Surrogate-model predictions for known or invented materials.

ML-r2SCAN gives tetragonal TaU₄Ge₃ (112) in I4/mcm an E_vac − E_F of 3.34 eV.
ML-r2SCAN gives hexagonal BaGaPO in P6₃mc (at a temperature of 300 K) a lattice contribution to thermal conductivity in the isotopically pure limit of 7.2 W/m-K.
ML-r2SCAN+rVV10 gives two-layer CrGeSe₃ (remark: this method failed a lab check) an interlayer separation energy of 0.286 J/m^2.
ML-r2SCAN gives orthorhombic Y₃Ag₄Zn₄ in Immm a formation enthalpy of -0.27 eV per atom.
ML-r2SCAN with HSE06 band edges gives NbN/Si (110), with segregated Al (remark: this method failed a lab check) an electron barrier height of 0.52 eV.
ML-r2SCAN gives orthorhombic Ti₃Mn₁₂In₅ in Imm2 an estimated E_g of 0.00 eV.
ML-r2SCAN gives the neutral hafnium vacancy (VHf) in hexagonal Hf₅Si₃ in P6₃/mcm (Hf-rich growth conditions) a formation enthalpy of 2.70 eV.
ML-r2SCAN predicts that hexagonal SrNi₃Rh₂ in P6/mmm has a formation enthalpy of -0.03 eV per atom.